Machine-learning estimates, not calculations

We ran ML-r2SCAN+rVV10 on a film of Co(0001) on YSi(111) (CrB structure) (remark: this method has passed no lab check, and failed one on pairs that react) and found that its interfacial work of separation is 3.1 J/m2.
We ran ML-r2SCAN+rVV10 on Pd₇Se₄(010)/Zr₂Se(100) and found that its interfacial work of separation is 2.3 J/m2.
We ran ML-r2SCAN+rVV10 on ZrRu(111)/SiS₂(010) (remark: this method failed a lab check: work of separation) and found that its interfacial work of separation is 2.5 J/m2.
We ran ML-r2SCAN+rVV10 on Fm-3m ThN(100) on R-3m KPrO2(10-14) (remark: this method failed a lab check: work of separation) and found that its interfacial work of separation is 1.4 J/m2.
When Mg(0001) on NaTaO3(010) (orthorhombic perovskite structure) is calculated with ML-r2SCAN+rVV10 (remark: this method failed a lab check: a work of adhesion's change between two substrates), the interfacial work of separation is 0.6 J/m2.
We ran ML-r2SCAN+rVV10 on P63/mmc Pm(0001) on Fm-3m ThGe(100) and found that its interfacial work of separation is 2.3 J/m2.
When Ni₃Si(110)/NiS(112̄0) is calculated with ML-r2SCAN+rVV10, the interfacial work of separation is 3 J/m2.
We ran ML-r2SCAN+rVV10 on hexagonal La(0001)/Y₄C₅(110) and found that its interfacial work of separation is 2 J/m2.
When K(110)/CdP₂(110) is calculated with ML-r2SCAN+rVV10 (remark: this method failed a lab check: work of separation), the interfacial work of separation is 0.9 J/m2.
When MgPd(111)/AlAs(111)B is calculated with ML-r2SCAN+rVV10 (remark: this method failed a lab check: work of separation), the interfacial work of separation is 2.3 J/m2.
We ran ML-r2SCAN+rVV10 on CuScO₂(101̄0)/WS₂(0001) and found that its interfacial work of separation is 0.3 J/m2.
We ran ML-r2SCAN+rVV10 on MgRh₂O₄(100)/SrO(100) and found that its interfacial work of separation is 1.6 J/m2.
When Pm-3m ZrRu(110) on Pnma Ca3SiO(100) is calculated with ML-r2SCAN+rVV10 (remark: this method failed a lab check: work of separation), the interfacial work of separation is 1.5 J/m2.
When Si₂N₂O(010)/RbCl(100) is calculated with ML-r2SCAN+rVV10, the interfacial work of separation is 1.4 J/m2.
When CuTe(001)/Pd₂B(110) is calculated with ML-r2SCAN+rVV10, the interfacial work of separation is 1 J/m2.
We ran ML-r2SCAN+rVV10 on YCu₅(0001)/Ag₂SO₄(001) (remark: this method failed a lab check: work of separation) and found that its interfacial work of separation is 2.2 J/m2.
We ran ML-r2SCAN+rVV10 on KBr(110)/Li₂S(110) and found that its interfacial work of separation is 0.3 J/m2.
When IrGe(011)/TiAl(001) is calculated with ML-r2SCAN+rVV10, the interfacial work of separation is 4.2 J/m2.
We ran ML-r2SCAN+rVV10 on Cu₃Al(100)/CuAu(101) and found that its interfacial work of separation is 3 J/m2.
When ZrC(100)/KLaTe₂(0001) is calculated with ML-r2SCAN+rVV10 (remark: this method failed a lab check: work of separation), the interfacial work of separation is 0.3 J/m2.
We ran ML-r2SCAN+rVV10 on SnO₂(110)/RbCaF₃(110) and found that its interfacial work of separation is 1.1 J/m2.
When HgPo(100)/HoS(100) is calculated with ML-r2SCAN+rVV10, the interfacial work of separation is 1.3 J/m2.
We ran ML-r2SCAN+rVV10 on B₁₃C₂(011̄5)/LuMg(110) and found that its interfacial work of separation is 4 J/m2.
We ran ML-r2SCAN+rVV10 on Mo(111)/Ru₅Si₃(110) and found that its interfacial work of separation is 5.1 J/m2.